Estimates, from a fitted model

# ML-estimated static dielectric constant; ML-estimated band gap [electronvolts]; ML-estimated tensile modulus [GPa]
molybdenum manganese zinc oxide Mo2MnZnO6 = 16, 1.52, 163
lead magnesium titanium oxide Pb0.98Mg0.02TiO3 (P4mm, tetragonal) = 120, 3.59, 113
MgSi2Pb2WO9 = 21, 3.38, 101
Bi0.45Y0.55VO4 = 23, 2.64, 112
Ba1.7Sr0.3YbNbCe0.018O6.036 = 35, 3.90, 179
manganese niobium oxide Mn7NbO12 = 19, 1.50, 153
scandium indium oxide ScInO3 = 14, 4.06, 199
potassium tantalum bismuth oxide KTa0.999Bi0.001O3 = 535, 3.50, 305
ErRh3(BSe3)4 = 13, 1.09, 63
InO2 = 12, 3.11, 175
MgGeP2 (I-42d, tetragonal) = 11, 2.08, 87
Ba1.92Nd0.04Ce0.04MgTi1.25Zr0.75O7 = 38, 3.52, 195
Sr2EuSbO6 = 18, 3.19, 164
magnesium indium oxide Mg2In2O5 (P2, monoclinic) = 10, 3.78, 177
Mg3(BS3)2 = 9, 3.84, 72
potassium vanadium indium oxide K3V2InO8 = 9, 3.44, 65
strontium manganese iron oxide Sr0.01MnFe0.99O3 = 20, 1.51, 193
iron barium oxide Fe0.376Ba0.564O = 17, 1.66, 106
RbNd3Te3BrCl3 = 13, 1.96, 46.0
Ba2CaGe2O7 = 10, 5.16, 95
Cl4Rb2Co2O5 = 5.4, 2.88, 28.2
Li3ErO3 = 13, 6.22, 166
RbPrS2O8 (P2_1/c, monoclinic) = 9, 7.18, 63
barium neodymium oxide BaNd2O4 = 23, 4.63, 131